# ML estimates for materials that may not exist

Cs₂Cr(NO₃)₅ (P3₂21, #154) / ML-HSE06 / electronic permittivity 2.29
BiO(NO₃) (Cmme, #67) / ML-r2SCAN / electronic permittivity 4.14
SrAl₂Si₂O₈ (P2₁/c, #14) / ML-HSE06 / electronic permittivity 2.41
LiSr4CeZn4P7 (R3m) / ML-r2SCAN / electronic permittivity by r2SCAN 10.3
LiCaP (P6₃/mmc, #194) / ML-r2SCAN / electronic permittivity by r2SCAN 7.22
Al₆O₃N₄ (P6₃/mmc, #194) / ML-r2SCAN / electronic permittivity 3.73
BaSe₃ (P4̄2₁m, #113) / ML-r2SCAN and r2SCAN+rVV10 / electronic permittivity 7.35
Cu₂MnSiSe₄ (Pmn2₁, #31) / ML-r2SCAN / electronic permittivity by r2SCAN 7.84
Sr₂V₃Si₂B₄O₁₉ (Ibam, #72) / ML-r2SCAN / electronic permittivity by r2SCAN 3.72
NaVO₄ (C2/c, #15) / ML-r2SCAN / electronic permittivity 3.14
Rb₃GdSc₂O₆ (P6₃/mcm, #193) / ML-r2SCAN and HSE06 / electronic permittivity 3.51
SrMnOS (P2₁/m, #11) / ML-r2SCAN and HSE06 / electronic permittivity 4.09